Provenance: each value below was estimated by a machine-learned model emulating the named method, and none was calculated or measured. Some random noise has been added.

If ML-r2SCAN+rVV10 is used for Pd(111) on TiN(001) with S at a coverage of 0.20 ML between them (remark: this method has passed no lab check, and failed one on pairs that react), the resulting film-substrate work of separation (including relaxation, with the impurity remaining on the surface where it is more stable) is about 2.1 J/m^2.
The ML-r2SCAN+rVV10 number for the work of separation (relaxed separated slabs minus the joined interface, per unit area, with the impurity on its preferred side) of the interface between Pd(001) and C-terminated WC(0001) containing B at a coverage of 0.67 ML (remark: this method has passed no lab check, and failed one on pairs that react) is about 2.3 J/m^2.
If ML-r²SCAN is used for TiAl(101) deposited over 8.8e14 atoms/cm² of N on Ta2C(01-12) (remark: not checked against measurements), the resulting relaxed adhesion energy (work per area to split the interface, minimized over which surface keeps the impurity) is about 2.6 J/m^2.
Within the ML-r²SCAN approximation, the work of separation after relaxation for Na(110) deposited over 4.0 atoms of N per square nanometre on baddeleyite-type ZrO2(111) (remark: not checked against measurements) takes the value about 0.2 J/m^2.
[ML-r²SCAN] The relaxed work of separation (impurity left on the energetically preferred surface) for Pd(001) bonded to YTaO4(010) with 8.4e14 S atoms per square centimetre in between (remark: not checked against measurements) is about 0.1 J/m^2.
With exchange and correlation described by ML-r2SCAN+rVV10, the film-substrate work of separation (including relaxation, with the impurity remaining on the surface where it is more stable) for CaO(110) coated with Mo(110), with 10.8 atoms/nm² of S at the boundary (remark: this method failed a lab check: a work of adhesion's change between two substrates) is 0.8 J/m^2.
Here the separation energy per unit area (after relaxation, impurity kept on the side that minimizes the energy) for NiAl(110)/CoSi2(111) with 1.2e15 Si atoms per square centimetre between film and substrate (remark: this method has passed no lab check, and failed one on pairs that react) is given by ML-r2SCAN+rVV10 as 2.30 J/m^2.
In this work, the interfacial work of separation (both surfaces relaxed, impurity retained by the one that binds it more strongly) for the AgMg(110)/CoSi2(111) boundary decorated with a sheet density of 1.1e15 Cr atoms per cm² (remark: not checked against measurements) at the ML-r²SCAN level is 2.3 J/m^2.
Going by ML-r²SCAN, the work of separation (relaxed separated slabs minus the joined interface, per unit area, with the impurity on its preferred side) for the RuAl(110)/YAlO3(100) boundary decorated with a sheet density of 1.1e15 S atoms per cm² (remark: not checked against measurements) should be about 0.17 J/m^2.
Here the work of adhesion (energy per area to part the interface into relaxed surfaces, leaving the impurity where the energy is lower) for the Nb(110)/Ti-terminated Ti5Si3(0001) junction incorporating F at an areal density of 13.9 nm^-2 (remark: this method has passed no lab check, and failed one on pairs that react) is given by ML-r2SCAN+rVV10 as about 1.5 J/m^2.
In ML-r²SCAN, the film-substrate work of separation (including relaxation, with the impurity remaining on the surface where it is more stable) associated with an overlayer of Au(001) on MoB2(10-14) with S at 7.1 atoms per nm² at the buried interface (remark: not checked against measurements) is 0.2 J/m^2.
The ML-r2SCAN+rVV10 functional places the work of separation (relaxed, with the impurity staying on whichever surface gives the lower energy) for an overlayer of Ca(111) on Ti-terminated Ti2AlC(0001) with 1.3e15 H atoms per square centimetre at the buried interface (remark: this method has passed no lab check, and failed one on pairs that react) at about 1.5 J/m^2.
The ML-r2SCAN+rVV10 number for the film-substrate work of separation (including relaxation, with the impurity remaining on the surface where it is more stable) of an overlayer of Al(111) on tetragonal zirconia-type HfO2(101) with 6.7 Ti atoms per square nanometre at the buried interface (remark: this method failed a lab check: a work of adhesion's change between two substrates) is 2.2 J/m^2.
Next is the Li(110)/TaN-terminated Ta2N(-12-11) boundary decorated with 13.7 atoms of C per square nanometre (remark: not checked against measurements), where ML-r²SCAN puts the relaxed film-substrate work of separation at 2.5 J/m^2.
In this work, the impurity-modified work of separation for the Mg(0001)/TiC(001) junction incorporating 2.9e14 atoms/cm² of Al (remark: this method has passed no lab check, and failed one on pairs that react) at the ML-r2SCAN+rVV10 level is 2.0 J/m^2.
The value we adopt for the ML-r2SCAN+rVV10 work of separation (relaxed separated slabs minus the joined interface, per unit area, with the impurity on its preferred side) of the Au(111)/NbC(110) junction incorporating 11.1 atoms of Cl per square nanometre (remark: this method has passed no lab check, and failed one on pairs that react) is 1.2 J/m^2.
Entry for MoO2(010) coated with Ru(0001), with O impurities at 2.5e14 cm⁻² at the boundary (remark: this method has passed no lab check, and failed one on pairs that react): ML-r2SCAN+rVV10 relaxed film-substrate work of separation = 2.0 J/m^2.
When Mo(110) bonded to Mo-terminated SrMoO3(001) with 1.4e15 C atoms per square centimetre in between (remark: not checked against measurements) is treated with ML-r²SCAN, the interfacial work of separation is 1.3 J/m^2.
